At the ML-r2SCAN+rVV10 level, Rb3SiPo3 (#12) shows a cohesive energy with spin-orbit coupling of 2.48 eV/atom.